Approximate values from a learned model for real and hypothetical materials

Task: estimate the ML-DFT-r2SCAN result for Hf2NiRuSb2 (I-42d).
Answer: hole mass (in the ab plane) 0.55 m_e

Q: What does ML-r²SCAN with HSE06 band edges give for VIr3 on GaP(001) (remark: this method failed a lab check)?
A: The hole barrier is 1.11 eV.